These calculated values have been blurred a little, so none is exact.

We report the approximate hybrid DFT (HSE06) E_b (neutral pair from neutral constituents, positive if bound) for Sn on Hf's site next to W on Hf's site in monoclinic HfO2 (P21/c) as 0.34 eV.
Using approximate hybrid DFT (HSE06), we find that the E_b (neutral pair from neutral constituents, positive if bound) for Se at a substitutional site complexed with Zn at a substitutional site in Si is 2.5 eV.
The approximate hybrid DFT (HSE06) value of the E_b (neutral pair from neutral constituents, positive if bound) for Al-site Be complexed with Al-site Ga in AlN is 0.13 eV.
The E_b (neutral pair from neutral constituents, positive if bound) for O-site C complexed with Hf-site Y in baddeleyite-type HfO2, according to approximate hybrid DFT (HSE06), is 3.4 eV.
In the case of P-site N complexed with an In vacancy in InP (remark: N_P–v_In(0) can rearrange into a lower defect; the host may rearrange around N_P–v_In(0); N_P–v_In can rearrange into a lower defect; v_In(0) can rearrange into a lower defect; the host may rearrange around v_In(0); v_In can rearrange into a lower defect), the E_b (neutral pair from neutral constituents, positive if bound) from approximate hybrid DFT (HSE06) is 0.2 eV.
